Estimates, from a fitted model

For each compound: ML-estimated volume per atom [Å³]; ML-estimated Youngs modulus [GPa]; ML-estimated highest zone-centre phonon frequency [cm-1]; ML-estimated Debye temperature [K]; ML-estimated energy of formation [eV/atom]
Al2H19O18PS: 8.6, 44.6, 3500, 455, -1.53
AgH8C3OCl2: 11.3, 14.3, 3200, 222, -0.32
Ca2ClN: 19.1, 107, 430, 437, -1.81
GdTeCd: 28, 65, 160, 184, -1.04
Sm5V3H: 23, 63, 560, 198, -0.08
Cs2OsI6: 41, 13.8, 190, 91.0, -0.83
TmGePd3: 16.7, 131, 250, 241, -0.88
KVFeTe4: 30, 21.6, 300, 139, -0.51
Cmcm WBiO4: 13.7, 119, 900, 285, -1.85
RbTbV4O12: 15.3, 68, 1000, 336, -2.66
NbOBr: 19.2, 70, 640, 238, -1.97
BH4Ga6SeO2Cl3: 18.7, 26.9, 2300, 213, -0.94
Y(RhGe)6: 15.5, 213, 300, 389, -0.68
Cs3ZnBe2F9: 17.6, 33.4, 800, 223, -3.23
P-1 Ir6PbC22O22: 16.9, 28.6, 2100, 224, -0.71
LiGaSeS: 21, 54, 390, 300, -1.14
K6PbO5: 19.7, 47.4, 460, 270, -1.44
Sc5W2In7: 21, 132, 240, 290, -0.37
S2Br3H5ClO: 18.4, 12.9, 2500, 161, -0.42
As2CdK2O7: 15.2, 65, 900, 333, -1.78
Pnma Ga2.01GeO4.8F1.2H0.43: 10.7, 169, 1400, 514, -2.21
CeB4H2BrO8: 11.1, 111, 2300, 483, -2.53
SnH7C3ClO5F: 11.3, 19.2, 3300, 250, -0.91
CsNd2Li3Te5: 32, 39.7, 280, 183, -1.41